Output of a DFT surrogate

We ran ML-r2SCAN with HSE06 band edges on Li incorporated on the Zn sublattice in monoclinic Zn2Si2SbAs3 (C2) (remark: further charges may be stable) and found that its (−/0) level's depth below the conduction band minimum is 1.37 eV. When S on the Pt site in orthorhombic RhPtCuS4 (Imma) is calculated with ML-HSE06 (remark: further charges may be stable), the (−/0) level's depth below the conduction band minimum is 0.28 eV. We ran ML-HSE06 on P on Ge's site in GeSb2Se4 (R3m) (remark: further charges may be stable) and found that its (−/0) level's depth below the conduction band minimum is 0.12 eV. We ran ML-DD-RSH-CAM on an O vacancy defect in double perovskite barium indium tantalate (remark: further charges may be stable) and found that its (−/0) level's depth below the conduction band minimum is 1.25 eV. When F incorporated on the S sublattice in orthorhombic ordered W0.5Mo0.5S2 (Cmm2) is calculated with ML-HSE06 (remark: further charges may be stable), the (−/0) level's depth below the conduction band minimum is 0.15 eV. We ran ML-HSE06 on Si on the As site in tetragonal BeSiAs2 (I-42d) (remark: further charges may be stable) and found that its (−/0) level's depth below the conduction band minimum is 1.32 eV. When C on O's site in BaSr2O3 (P-3m1) is calculated with ML-HSE06 (remark: further charges may be stable), the (−/0) level's depth below the conduction band minimum is 0.99 eV. When Sr on Ta's site in SrTa2V2O11 (Cm) is calculated with ML-DD-RSH-CAM (remark: further charges may be stable), the (−/0) level's depth below the conduction band minimum is 3.11 eV.